At the ML-r2SCAN with HSE06 band edges level, CaPb3 on c-BN(110) (remark: this method failed a lab check) shows a Schottky barrier to the valence band of 3.81 eV.